Surrogate-model predictions

We ran ML-estimated HSE06 on S on C's site next to S on C's site in 4H-SiC (remark: shallow levels aren't counted) and found that its depth of the +2/+1 level below the CBM is 0.42 eV. When the +2 state of interstitially diffusing Sn in Al2O3 (θ-phase) is calculated with ML-r2SCAN, the migration energy is 1.23 eV. When Al on the Ga site next to interstitial C in wurtzite GaN is calculated with surrogate HSE06, the defect-pair binding energy for Al_Ga(0) + C_i(+1) → Al_Ga–C_i(+1) is 0.12 eV. We ran surrogate HSE06 on substitutional W on the Zr sublattice next to a vacancy on the Zr site in Hf0.5Zr0.5O2 in hafnia's polar orthorhombic form, with Hf and Zr in alternate (001) planes and found that its complex binding energy, W_Zr(-1) + v_Zr(-4) → W_Zr–v_Zr(-5) is -0.36 eV. When the first-neighbour pair formed by one O atom in an interstitial position and the Ag-on-Hf substitution in polar orthorhombic HfO2 is calculated with estimated HSE06, the binding energy for all-neutral constituents is 1.35 eV. We ran ML-HSE06 on the Ba_Zr-La_Zr pair in monoclinic ZrO2 and found that its neutral-state association energy is 0.63 eV.